ML-r2SCAN gives Hf2O(AsO4)2 [C2/m] (at 300 K) an isotopically pure lattice thermal conductivity of 3.8 W/m-K. ML-r2SCAN predicts that MoMn2S4 (molybdenum manganese sulfide) [P1, triclinic] has a hole mass of 2.79 mₑ. an ML model of a dielectric-dependent hybrid with spin–orbit coupling gives β-Ga2O3/β-Al1.25In0.5Ga0.25O3 on β-Al0.5In0.25Ga1.25O3(−201) (remark: this method failed a lab check) a conduction band offset of β-Al1.25In0.5Ga0.25O3 with respect to β-Ga2O3 of 0.68 eV. ML-HSE06 gives C26H24N6O8 [P-1, triclinic] a high-frequency relative permittivity of 2.98. ML-r2SCAN+rVV10 gives CuZn(110)/YF3(111) (β-YF3 structure) (remark: this method failed a lab check) a separation work of 0.49 J m⁻². ML-r2SCAN gives amorphous Ta2O5-Y2O3-SiO2 (molar ratio 45.4:39.8:14.8) (remark: a learned potential made the glass) a predicted gap with tail states of 3.95 eV. ML-HSE06 with spin–orbit coupling predicts that the AlxGa1−xAs (x = 0.3125)/InxGa1−xP (x = 0.625) heterojunction (substrate: GaAs(110)) (remark: this method failed a lab check) has a conduction band offset of In0.625Ga0.375P with respect to Al0.3125Ga0.6875As of -0.19 eV. ML-r2SCAN predicts that the (10-10) surface plane of HfZrCo intermetallic [P3, trigonal] has a work function of 3.46 eV.